Estimated by a model fitted to DFT

Compound	Functional	Remark	Result
cubic OsSi(110) deposited on trirutile Bi2MgO6(110)	estimated r2SCAN+rVV10	-	ideal work of separation (W_sep) 5.08 J/m2
hexagonal Ru(10-11) deposited on orthorhombic SrN6(113)	estimated r2SCAN+rVV10	this method failed a lab check: work of separation	ideal work of separation (W_sep) 1.13 J/m2
Pm-3m CoGa(110) on I-4 ZnIn2Se4(100)	estimated r2SCAN+rVV10	this method failed a lab check: work of separation	ideal work of separation (W_sep) 0.79 J/m2
P63/mmc V2AlC(0001) on P4/mbm Nb3Si2(111)	estimated r2SCAN+rVV10	-	ideal work of separation (W_sep) 4.71 J/m2
rhombohedral Ni3C(10-14) deposited on hexagonal BeO(10-10)	estimated r2SCAN+rVV10	this method failed a lab check: work of separation	ideal work of separation (W_sep) 1.53 J/m2
rhombohedral Ti8C5(01-12) deposited on δ-ZnCl2(010)	estimated r2SCAN+rVV10	this method failed a lab check: work of separation	ideal work of separation (W_sep) 1.56 J/m2
orthorhombic SrCaSi(001) deposited on rhombohedral KBrO3(11-20)	estimated r2SCAN+rVV10	-	ideal work of separation (W_sep) 1.3 J/m2
orthorhombic BaZnF4(110) deposited on monoclinic As2Te3(001)	estimated r2SCAN+rVV10	-	ideal work of separation (W_sep) 0.33 J/m2
hexagonal Mg(10-10) deposited on cubic LaRu2(110)	estimated r2SCAN+rVV10	-	ideal work of separation (W_sep) 2.42 J/m2
orthorhombic CoB(210) deposited on cubic HfW2(110)	estimated r2SCAN+rVV10	-	ideal work of separation (W_sep) 4.89 J/m2
Ir(111) on Ga2O3(100) (β-gallia structure)	estimated r2SCAN+rVV10	this method failed a lab check: a work of adhesion's change between two substrates	separation work 0.9 J/m2
Pbam Y4C5(100) on Fm-3m Pb(111)	estimated r2SCAN+rVV10	-	ideal work of separation (W_sep) 1.25 J/m2
Ga(010)/Bi2O3(010) stack	estimated r2SCAN+rVV10	this method failed a lab check: a work of adhesion's change between two substrates	separation work 0.88 J/m2
P6/mmm YB2(10-11) on I4/mcm Mo5Si3(100)	estimated r2SCAN+rVV10	-	ideal work of separation (W_sep) 3.56 J/m2
trigonal V6C5(0001) deposited on trigonal CaMg2As2(0001)	estimated r2SCAN+rVV10	this method failed a lab check: work of separation	ideal work of separation (W_sep) 1.64 J/m2
cubic Nb3Ge(110) deposited on cubic SrMnO3(110)	estimated r2SCAN+rVV10	this method failed a lab check: work of separation	ideal work of separation (W_sep) 3.59 J/m2
cubic CsHgF3(110) deposited on cubic Si(100)	estimated r2SCAN+rVV10	-	ideal work of separation (W_sep) 2.05 J/m2
cubic Cs2GeF6(111) deposited on rhombohedral Ca2Pt3O8(0001)	estimated r2SCAN+rVV10	-	ideal work of separation (W_sep) 0.91 J/m2
P-3m1 PtTe2(0001) on Pnma PdGe(011)	estimated r2SCAN+rVV10	-	ideal work of separation (W_sep) 0.87 J/m2
La(001)/TiSi(001) stack	estimated r2SCAN+rVV10	this method has passed no lab check, and failed one on pairs that react	separation work 2.32 J/m2
R-3c Cr2O3(0001) on Pnma SrCO3(001)	estimated r2SCAN+rVV10	-	ideal work of separation (W_sep) 1.05 J/m2
hexagonal ScB2(0001) deposited on cubic Ar(111)	estimated r2SCAN+rVV10	this method failed a lab check: work of separation	ideal work of separation (W_sep) 0.26 J/m2
C15 YNi2(110) deposited on orthorhombic Pt2Ge3(100)	estimated r2SCAN+rVV10	-	ideal work of separation (W_sep) 3.5 J/m2
Immm Nb3B4(001) on Pmn21 Cu3PSe4(110)	estimated r2SCAN+rVV10	this method failed a lab check: work of separation	ideal work of separation (W_sep) 2.65 J/m2
pyrite-type PdAs2(111) deposited on hexagonal TiB2(10-11)	estimated r2SCAN+rVV10	-	ideal work of separation (W_sep) 2.49 J/m2
hexagonal Mn5Ge3(10-10) deposited on cubic NaBr(110)	estimated r2SCAN+rVV10	this method failed a lab check: work of separation	ideal work of separation (W_sep) 0.5 J/m2
tetragonal PdHg(101) deposited on orthorhombic SrCaSi(001)	estimated r2SCAN+rVV10	this method failed a lab check: work of separation	ideal work of separation (W_sep) 1.6 J/m2
Pm-3m ScPd3(111) on P63/mmc Ti2InN(0001)	estimated r2SCAN+rVV10	-	ideal work of separation (W_sep) 4.32 J/m2
trigonal HfTe2(0001) deposited on orthorhombic PdSi(111)	estimated r2SCAN+rVV10	-	ideal work of separation (W_sep) 0.85 J/m2
orthorhombic TiSi(001) deposited on cubic BeSe(111)A	estimated r2SCAN+rVV10	this method failed a lab check: work of separation	ideal work of separation (W_sep) 1.21 J/m2
fcc Pt(100) deposited on orthorhombic InGaN2(010) [wurtzite (10-10)]	estimated r2SCAN+rVV10	this method failed a lab check: work of separation	ideal work of separation (W_sep) 3.15 J/m2
bcc Ta(110) deposited on cubic ZrN(100)	estimated r2SCAN+rVV10	-	ideal work of separation (W_sep) 3.3 J/m2